Estimates, from a fitted model

For each compound: ML-estimated ΔH_f [eV per atom]; ML-estimated volume per atom [Å³]; ML-estimated coefficient of thermal conductivity [W/(m K)]; ML-estimated bulk modulus B [gigapascals]
cesium iridium bromide Cs<sub>2</sub>IrBr<sub>6</sub> -1.2 34 0.58 12.1
titanium magnesium oxide Ti<sub>3</sub>Mg<sub>3</sub>O -0.8 16.5 13 94
Si<sub>2.8634</sub>Sn<sub>0.0886</sub>Pd<sub>0.954</sub>Au<sub>2.094</sub> -0.20 16.9 18 130
Al2Ag [Fm-3m] -0.06 17.0 110 98
TlCuAu<sub>2</sub> intermetallic [I-42d, No. 122] -0.01 17.6 34 99
Al3Sn 0.00 19.6 90 65
Ca6Mn23 [Fm-3m] -0.02 17.4 5.5 66
GaSn intermetallic -0.02 25 26 51
BiS0.86Se0.14F -1.3 20 0.9 44.7
iridium cobalt oxide Ir<sub>0.93</sub>Co<sub>0.07</sub>O<sub>2</sub> -0.9 10.6 73 293
MgSi<sub>2</sub>Pd -0.42 16.0 21 113
SmSeCl -2.4 26 1.3 56
ZrIn intermetallic [Pm-3m, No. 221] -0.44 22 28 94
thulium cobalt oxide Tm<sub>3</sub>Co<sub>5</sub>O<sub>12</sub> -2.4 10.5 5.9 199
scandium bromide ScBr<sub>3</sub> -2.0 30 1.7 15.5
S<sub>2</sub>GeH<sub>4</sub>O<sub>10</sub> -1.4 10.4 1.7 33.3
yttrium arsenide Y<sub>5</sub>As<sub>3</sub> [P6<sub>3</sub>/mcm, No. 193] -1.4 24 3.2 79
Sn3Pt5 -0.56 18.2 17 168
BrNd<sub>3</sub>S<sub>4</sub> [Cmcm, No. 63] -2.4 24 1.3 66
K<sub>8</sub>RbLaSb<sub>3</sub>F<sub>21</sub> -3.0 18.1 0.69 24.3
Al<sub>3</sub>Ir intermetallic -0.70 15.2 10 150
ErNbO4 (erbium niobate) -3.5 12.2 2.9 180
SrBOF<sub>3</sub> -3.6 12.0 2.9 64
K2CuCl4 -1.6 27 1.2 18.2